compound & symmetry & system & theory & remark & result \\
\hline
monoclinic SrFeClO$_6$ & C2 & - & ML-DFT-HSE06 & - & estimated band gap 3.23 eV \\
ZrRu4Al3 & I41/a & - & ML-DFT-HSE06 & - & estimated band gap 0.00 eV \\
NiSi$_2$ (111)/1L SnO junction & - & - & ML-r2SCAN+rVV10 with HSE06 band edges & this method failed a lab check & electron barrier 1.65 eV \\
BaTh3Zr2SnN6 & C2/m & - & ML-DFT-r2SCAN & - & energy of formation -1.60 eV/atom \\
SrF2 & Pnma & - & ML-DFT-r2SCAN & - & electronic permittivity 2.29 \\
trigonal Sr$_4$Sn$_3$O$_9$ & P321 & - & ML-r2SCAN+U & - & mean electron mass 0.83 m_e \\
trigonal CuPdTaO$_6$ & P$\bar{3}$1c & - & ML-DFT-r2SCAN & - & shear modulus 75 GPa \\
(010) orthorhombic Co$_3$Cu$_5$ surface & Cmmm & - & ML-DFT-r2SCAN & - & surface energy 1.88 J/m2 \\
hexagonal BN (0001)/hexagonal BaAgSb (0001) heterostructure, coincidence cell 2 & - & - & ML-r2SCAN+rVV10 with HSE06 band edges & - & valence offset (film less substrate) -5.21 eV \\
Zn6Si5 & P21/m & (100) surface & ML-RPBE & - & adsorption energy of H by RPBE -0.06 eV \\
rhombohedral SrCN$_2$ (01$\bar{1}$2)/orthorhombic Cd$_2$GeAs$_4$ (001) heterostructure & - & - & ML-r2SCAN+rVV10 with HSE06 band edges & - & valence offset (film less substrate) -1.45 eV \\
In$_{0.0625}$Al$_{0.5625}$Ga$_{0.375}$As$_{0.9375}$P$_{0.0625}$/In$_{0.6875}$Al$_{0.3125}$As$_{0.1875}$P$_{0.8125}$, (110) orientation, at the in-plane lattice constant of GaAs & - & - & ML-HSE06+SOC & this method failed a lab check & electron barrier from the first layer into the second -0.16 eV \\
AlSb$_{0.6875}$As$_{0.3125}$/Hg$_{0.625}$Mg$_{0.375}$Se$_{0.75}$Te$_{0.25}$, (001) orientation, at the in-plane lattice constant of GaSb & - & - & ML-HSE06+SOC & this method failed a lab check & hole barrier from the first layer into the second 0.52 eV \\
orthorhombic PtGeO$_4$ & Cmmm & - & ML-DFT-r2SCAN & - & shear modulus 112 GPa \\
tetragonal LaInFeCuC & I4$_1$md & - & ML-DFT-r2SCAN & without LO-TO splitting & top optical phonon 651 cm-1 \\
Ga$_{0.3125}$In$_{0.6875}$As/GaSb, (001) orientation, at the in-plane lattice constant of InP & - & - & ML-HSE06+SOC & this method failed a lab check & hole barrier from the first layer into the second -0.78 eV \\
orthorhombic CaTi$_2$O$_4$ (001)/orthorhombic NiSi (111) stack & - & - & ML-r2SCAN+rVV10 & this method failed a lab check & work of separation 2.25 J/m² \\
Y8Au2Se3S3 & Cmmm & (010) surface & ML-DFT-r2SCAN & - & work function 2.75 eV \\
tetragonal Ac$_2$UAs$_2$N$_2$ & I$\bar{4}$2d & - & ML-r2SCANh & - & energy of formation -1.58 eV/atom \\
cubic ScPa$_2$AlAs$_2$O$_8$ & I$\bar{4}$3m & - & ML-DFT-r2SCAN & - & shear modulus 60 GPa \\
Na$_{0.5}$K$_{0.5}$NbO$_3$/BaSn$_{0.5}$Hf$_{0.5}$O$_3$, (001) orientation, at the in-plane lattice constant of SrTiO$_3$ & - & - & an ML model of a dielectric-dependent hybrid+SOC & this method failed a lab check & electron barrier from the first layer into the second 3.44 eV \\
monoclinic TlIn$_2$P$_3$S$_{12}$ & C2 & temperature: 300 K & ML-r2SCAN+rVV10 & - & isotopically pure lattice thermal conductivity 0.62 W/(m K) \\
Ni2ZnIn2 & Immm & - & ML-DFT-r2SCAN & - & plasma frequency 6.18 eV \\
orthorhombic Sc$_4$AlSnN & Cmcm & - & ML-DFT-r2SCAN & - & energy of formation -1.02 eV/atom \\
La12BiSbP8 & I4/mmm & - & ML-DFT-r2SCAN & - & plasma frequency 2.57 eV \\
orthorhombic Sr$_2$GaSbN$_4$ & Pmn2$_1$ & lithium at the strontium position & ML-DD-RSH-CAM & further charges may be stable & transition level above valence band (0/-1) 0.99 eV \\
orthorhombic Ta$_2$Si$_7$GePd$_7$ & Cmcm & - & ML-DFT-PBEsol & - & estimated band gap 0.00 eV \\
CdCr2O4 & Ima2 & at 300 K & ML-r2SCAN+U & - & isotopically pure lattice thermal conductivity 9.3 W/(m K) \\
orthorhombic ScTe$_3$ & Cmcm & - & ML-r2SCAN+D3 & - & estimated band gap 0.00 eV \\
Zn$_{17.4}$Hf$_{16.5}$Al$_{7.4}$O$_{52.8}$N$_{5.9}$ glass & - & - & ML-r2SCAN+rVV10 & a learned potential made the glass & formation energy -2.70 eV/atom \\
orthorhombic TaVO$_5$ (101)/NaCl-type KI (110) heterostructure & - & - & ML-r2SCAN+rVV10 with HSE06 band edges & - & valence offset (film less substrate) -2.41 eV \\
La-Ti-Si-O glass (cation ratio La:Ti:Si = 43:41:16) & - & - & ML-DFT-r2SCAN & a learned potential made the glass & static dielectric constant 20.8 \\